Machine-learning estimates, not calculations

{"formula": "MnPd(001) on an YMg(100) substrate", "xc": "ML-predicted r2SCAN+rVV10", "work of separation [J m-2]": 2.96}
{"formula": "P-3m1 TiTe2(0001) on Pm-3m RbCaF3(100)", "xc": "ML-predicted r2SCAN+rVV10", "remark": "this method failed a lab check: work of separation", "work of separation [J m-2]": 0.22}
{"formula": "BaAgSb(0001) on a CaMg₂Bi₂(0001) substrate", "xc": "ML-predicted r2SCAN+rVV10", "work of separation [J m-2]": 0.88}
{"formula": "Pm-3m Ni3Ge(100) on P4mm PbTiO3(100)", "xc": "ML-predicted r2SCAN+rVV10", "remark": "this method failed a lab check: work of separation", "work of separation [J m-2]": 2.48}